- Sr2GeAs2 (P21/c): ML-r2SCAN+rVV10 shifted to the HSE06 gap 589 nm refractive index 3.70
- Ba2NiV2O8 (R-3m, no. 166): ML-r2SCAN shifted to the HSE06 gap optical anisotropy Δn (589 nm) 0.039
- BaTi4(AsO4)6 (R-3, no. 148), at a temperature of 300 K: ML-r²SCAN lattice component of thermal diffusivity 0.73 mm²/s
- CaPdGa3 (Cmcm, no. 63): ML-r²SCAN reflectance at a wavelength of 650 nm 62.4 %
- Pt6AsFe (P4/mmm, no. 123): ML-r²SCAN DOS(EF) (with SOC) 0.579 per eV per atom
- Ca2Ni3CuP4 (P-4m2, no. 115): ML-r²SCAN single-crystal elastic constant C44 68.3 GPa
- RbVO2(OH)2 (Fdd2, no. 43): ML-r²SCAN net spin moment 0.000 μ_B/atom
- AgMgInTe3 (Cm), neutral Ag vacancy: ML-r2SCAN+rVV10 total magnetic moment change ΔM upon vacancy formation 0.000 μB
- C16H16CuN4O8 (P-1, no. 2): ML-r2SCAN+rVV10 shifted to the HSE06 gap optical anisotropy Δn in the long-wavelength limit 0.35
- AgPt7Si2 (I4/mmm, no. 139): ML-r²SCAN density 16.5 g/cc
- La2Pd6Sb (Fm-3m, no. 225): ML-r²SCAN interband part of Im ε(ω) at a photon energy of 1 eV 24.5
- C2/m Zn2V2O7(021) on P21/m HfSe3(001): ML-r2SCAN+rVV10 with HSE06 band edges conduction band offset (Zn2V2O7 relative to HfSe3) -0.12 eV
- GeSeO (P21/c): ML-r2SCAN + SOC linear spin-splitting coefficient of the conduction band 0.0000 eV Å
- Sc4Al2CCl5 (C2/m), (100) surface: ML-r2SCAN+rVV10 isotropic surface stress f (tensile positive) 0.01 N/m
- Sc2MgNb (Cmmm): ML-r²SCAN K/G 2.56
- CuCrSe2 (R3m, no. 160), neutral Se vacancy (V_{Se}): ML-r2SCAN+rVV10 total magnetic moment change ΔM upon vacancy formation 0.293 μB